{"compound": "Tb2Ni6GaAl9", "space_group": "#191", "method": "ML-r2SCAN meta-GGA", "bulk elastic modulus [GPa]": 128}
{"compound": "Ti2Co5Al", "space_group": "#141", "method": "ML-r2SCAN meta-GGA", "bulk elastic modulus [GPa]": 178}
{"compound": "Pt3SnO8", "space_group": "C2/c", "method": "ML-r2SCAN meta-GGA", "bulk elastic modulus [GPa]": 142}
{"compound": "Ta2O3", "space_group": "Pbca", "method": "ML-r2SCAN+U", "bulk elastic modulus [GPa]": 235}
{"compound": "Cr8WMo7H48", "space_group": "#148", "method": "ML-r2SCAN+U", "bulk elastic modulus [GPa]": 65}
{"compound": "Mo4TlB4", "space_group": "#71", "method": "ML-r2SCAN meta-GGA", "bulk elastic modulus [GPa]": 191}
{"compound": "MgMn2AlF7", "space_group": "#3", "method": "ML-r2SCAN meta-GGA", "bulk elastic modulus [GPa]": 83}
{"compound": "Mn8Si3N4", "space_group": "#187", "method": "ML-r2SCAN meta-GGA", "bulk elastic modulus [GPa]": 137}